A fitted model's guesses for known or invented materials (not simulated directly).

Task: estimate the ML-DFT (r2SCAN) result for Rb2TlAlO4 (I-4, No. 82).
Answer: average volume per atom 18 Å^3/atom